junction between KTaO₃ and PbHfₓTi₁₋ₓO₃ (x = 0.75), strained to CaHf₀.₇₅Ge₀.₂₅O₃ (001)
functional: an ML model of a dielectric-dependent hybrid + SOC
remark: this method failed a lab check
VBM of KTaO₃ relative to PbHf₀.₇₅Ti₀.₂₅O₃: -1.18 eV

junction between PbHfₓTi₁₋ₓO₃ (x = 0.75) and PbSnO₃, strained to Ba₀.₅Sr₀.₅Zr₀.₇₅Ti₀.₂₅O₃ (001)
functional: an ML model of a dielectric-dependent hybrid + SOC
remark: this method failed a lab check
VBM of PbHf₀.₇₅Ti₀.₂₅O₃ relative to PbSnO₃: 0.34 eV

junction between β-(AlₓIn₁₋ₓ)₂O₃ (x = 0.75) and β-(AlₓGa₁₋ₓ)₂O₃ (x = 0.375), strained to β-Al₀.₅In₀.₅GaO₃ (010)
functional: an ML model of a dielectric-dependent hybrid + SOC
remark: this method failed a lab check
VBM of β-Al₁.₅In₀.₅O₃ relative to β-Al₀.₇₅Ga₁.₂₅O₃: -0.30 eV

junction between NaSbO₃ and K₀.₅Ag₀.₅Ta₀.₇₅Sb₀.₂₅O₃, strained to Ba₀.₅Pb₀.₅TiO₃ (001)
functional: an ML model of a dielectric-dependent hybrid + SOC
remark: this method failed a lab check
VBM of NaSbO₃ relative to K₀.₅Ag₀.₅Ta₀.₇₅Sb₀.₂₅O₃: -0.57 eV

junction between KNbO₃ and AgNbO₃, strained to SrTiO₃ (001)
functional: an ML model of a dielectric-dependent hybrid + SOC
remark: this method failed a lab check
VBM of KNbO₃ relative to AgNbO₃: -0.87 eV

NaSbO3/SrZrO3 on CaTiO3(001)
functional: an ML model of a dielectric-dependent hybrid + SOC
remark: this method failed a lab check
VBM of NaSbO₃ relative to SrZrO₃: -0.71 eV

potassium niobate/BiY<sub>0.75</sub>Al<sub>0.25</sub>O<sub>3</sub> heterostructure on CaZr<sub>0.75</sub>Ti<sub>0.25</sub>O<sub>3</sub>(001)
functional: an ML model of a dielectric-dependent hybrid + SOC
remark: this method failed a lab check
VBM of KNbO₃ relative to BiAl₀.₂₅Y₀.₇₅O₃: -0.94 eV

junction between KₓAg₁₋ₓTaO₃ (x = 0.5) and CaZrₓSn₁₋ₓO₃ (x = 0.75), strained to Ba₀.₅Sr₀.₅HfO₃ (001)
functional: an ML model of a dielectric-dependent hybrid + SOC
remark: this method failed a lab check
VBM of K₀.₅Ag₀.₅TaO₃ relative to CaZr₀.₇₅Sn₀.₂₅O₃: 0.74 eV

junction between K₀.₅Ag₀.₅Nb₀.₅Sb₀.₅O₃ and K₀.₅Na₀.₅Ta₀.₂₅Nb₀.₇₅O₃, strained to NdScO₃ (001)
functional: an ML model of a dielectric-dependent hybrid + SOC
remark: this method failed a lab check
VBM of K₀.₅Ag₀.₅Nb₀.₅Sb₀.₅O₃ relative to K₀.₅Na₀.₅Ta₀.₂₅Nb₀.₇₅O₃: -0.09 eV

junction between BaZrO₃ and NaSbO₃, strained to La₀.₅Bi₀.₅Al₀.₅Sc₀.₅O₃ (001)
functional: an ML model of a dielectric-dependent hybrid + SOC
remark: this method failed a lab check
VBM of BaZrO₃ relative to NaSbO₃: 0.57 eV

junction between SrTiO₃ and LaInO₃, strained to KNbO₃ (001)
functional: an ML model of a dielectric-dependent hybrid + SOC
remark: this method failed a lab check
VBM of SrTiO₃ relative to LaInO₃: 0.15 eV

LaSc0.5In0.5O3/PbSnO3 on Sr0.5Pb0.5Hf0.75Sn0.25O3(001)
functional: an ML model of a dielectric-dependent hybrid + SOC
remark: this method failed a lab check
VBM of LaSc₀.₅In₀.₅O₃ relative to PbSnO₃: -0.57 eV

junction between β-(InₓGa₁₋ₓ)₂O₃ (x = 0.25) and β-Al₀.₇₅In₀.₅Ga₀.₇₅O₃, strained to β-Al₀.₇₅Ga₁.₂₅O₃ (010)
functional: an ML model of a dielectric-dependent hybrid + SOC
remark: this method failed a lab check
VBM of β-In₀.₅Ga₁.₅O₃ relative to β-Al₀.₇₅In₀.₅Ga₀.₇₅O₃: 0.00 eV

junction between BaₓPb₁₋ₓZrO₃ (x = 0.5) and SrHfₓSn₁₋ₓO₃ (x = 0.25), strained to PrScO₃ (001)
functional: an ML model of a dielectric-dependent hybrid + SOC
remark: this method failed a lab check
VBM of Ba₀.₅Pb₀.₅ZrO₃ relative to SrHf₀.₂₅Sn₀.₇₅O₃: 1.21 eV

junction between PbTiO₃ and LaGaO₃, strained to LSAT (001)
functional: an ML model of a dielectric-dependent hybrid + SOC
remark: this method failed a lab check
VBM of PbTiO₃ relative to LaGaO₃: 1.42 eV

Ba0.5Pb0.5TiO3/CaTiO3 on KTa0.25Nb0.75O3(001)
functional: an ML model of a dielectric-dependent hybrid + SOC
remark: this method failed a lab check
VBM of Ba₀.₅Pb₀.₅TiO₃ relative to CaTiO₃: 0.81 eV

junction between Sr₀.₅Pb₀.₅Sn₀.₅Ti₀.₅O₃ and SrSnₓTi₁₋ₓO₃ (x = 0.25), strained to Ba₀.₅Sr₀.₅HfO₃ (001)
functional: an ML model of a dielectric-dependent hybrid + SOC
remark: this method failed a lab check
VBM of Sr₀.₅Pb₀.₅Sn₀.₅Ti₀.₅O₃ relative to SrSn₀.₂₅Ti₀.₇₅O₃: 0.42 eV

β-Ga2O3/β-AlIn0.25Ga0.75O3 on β-Al0.25Ga1.75O3(010)
functional: an ML model of a dielectric-dependent hybrid + SOC
remark: this method failed a lab check
VBM of β-Ga₂O₃ relative to β-AlIn₀.₂₅Ga₀.₇₅O₃: 0.07 eV

β-Al0.5In0.5GaO3/β-In0.25Ga1.75O3 on β-Ga2O3(001)
functional: an ML model of a dielectric-dependent hybrid + SOC
remark: this method failed a lab check
VBM of β-Al₀.₅In₀.₅GaO₃ relative to β-In₀.₂₅Ga₁.₇₅O₃: 0.21 eV

junction between NaₓAg₁₋ₓNbO₃ (x = 0.5) and LaₓY₁₋ₓGaO₃ (x = 0.5), strained to SrTiO₃ (001)
functional: an ML model of a dielectric-dependent hybrid + SOC
remark: this method failed a lab check
VBM of Na₀.₅Ag₀.₅NbO₃ relative to La₀.₅Y₀.₅GaO₃: 0.94 eV

junction between β-Bi₀.₂₅In₀.₂₅Ga₁.₅O₃ and β-(AlₓGa₁₋ₓ)₂O₃ (x = 0.25), strained to β-Al₀.₂₅Ga₁.₇₅O₃ (010)
functional: an ML model of a dielectric-dependent hybrid + SOC
remark: this method failed a lab check
VBM of β-Bi₀.₂₅In₀.₂₅Ga₁.₅O₃ relative to β-Al₀.₅Ga₁.₅O₃: 0.17 eV

junction between SrTiO₃ and KₓNa₁₋ₓNbO₃ (x = 0.5), strained to Sr₀.₅Pb₀.₅SnO₃ (001)
functional: an ML model of a dielectric-dependent hybrid + SOC
remark: this method failed a lab check
VBM of SrTiO₃ relative to K₀.₅Na₀.₅NbO₃: 0.14 eV

junction between SrTiO₃ and Ba₀.₅Sr₀.₅Sn₀.₅Ti₀.₅O₃, strained to Ba₀.₅Ca₀.₅SnO₃ (001)
functional: an ML model of a dielectric-dependent hybrid + SOC
remark: this method failed a lab check
VBM of SrTiO₃ relative to Ba₀.₅Sr₀.₅Sn₀.₅Ti₀.₅O₃: 0.59 eV

AgNbO3/PbZr0.25Ti0.75O3 on GdScO3(001)
functional: an ML model of a dielectric-dependent hybrid + SOC
remark: this method failed a lab check
VBM of AgNbO₃ relative to PbZr₀.₂₅Ti₀.₇₅O₃: -0.17 eV

junction between SrTiO₃ and PbSnₓTi₁₋ₓO₃ (x = 0.5), strained to SrHfO₃ (001)
functional: an ML model of a dielectric-dependent hybrid + SOC
remark: this method failed a lab check
VBM of SrTiO₃ relative to PbSn₀.₅Ti₀.₅O₃: -0.35 eV

junction between BaHfₓSn₁₋ₓO₃ (x = 0.25) and SrHfO₃, strained to Ba₀.₅Pb₀.₅SnO₃ (001)
functional: an ML model of a dielectric-dependent hybrid + SOC
remark: this method failed a lab check
VBM of BaHf₀.₂₅Sn₀.₇₅O₃ relative to SrHfO₃: -0.05 eV

junction between β-Al₀.₇₅In₀.₅Ga₀.₇₅O₃ and β-(AlₓGa₁₋ₓ)₂O₃ (x = 0.125), strained to β-Al₁.₅In₀.₅O₃ (001)
functional: an ML model of a dielectric-dependent hybrid + SOC
remark: this method failed a lab check
VBM of β-Al₀.₇₅In₀.₅Ga₀.₇₅O₃ relative to β-Al₀.₂₅Ga₁.₇₅O₃: 0.09 eV

junction between KNbO₃ and SrSnₓTi₁₋ₓO₃ (x = 0.5), strained to PbZr₀.₂₅Ti₀.₇₅O₃ (001)
functional: an ML model of a dielectric-dependent hybrid + SOC
remark: this method failed a lab check
VBM of KNbO₃ relative to SrSn₀.₅Ti₀.₅O₃: 0.35 eV

junction between BaSnO₃ and AgNbO₃, strained to LaScO₃ (001)
functional: an ML model of a dielectric-dependent hybrid + SOC
remark: this method failed a lab check
VBM of BaSnO₃ relative to AgNbO₃: -1.24 eV

AgTaO3/LaSc0.75In0.25O3 on KNbO3(001)
functional: an ML model of a dielectric-dependent hybrid + SOC
remark: this method failed a lab check
VBM of AgTaO₃ relative to LaSc₀.₇₅In₀.₂₅O₃: 0.61 eV

SrSn0.25Ti0.75O3/SrSnO3 on SrTiO3(001)
functional: an ML model of a dielectric-dependent hybrid + SOC
remark: this method failed a lab check
VBM of SrSn₀.₂₅Ti₀.₇₅O₃ relative to SrSnO₃: 0.75 eV

junction between LaAlₓIn₁₋ₓO₃ (x = 0.5) and BaTiₓGe₁₋ₓO₃ (x = 0.5), strained to SrHf₀.₅Ge₀.₅O₃ (001)
functional: an ML model of a dielectric-dependent hybrid + SOC
remark: this method failed a lab check
VBM of LaAl₀.₅In₀.₅O₃ relative to BaTi₀.₅Ge₀.₅O₃: -0.22 eV